Sr2Mg(CO3)(PO4) [P2_1/c]; ML-DFT (r2SCAN); distance to the next conduction band 0.04 eV
MnFeAl4N6 [R3m]; ML-DFT (r2SCAN); resistivity times mean free path along worst axis 344 ×10⁻¹⁶ Ω m²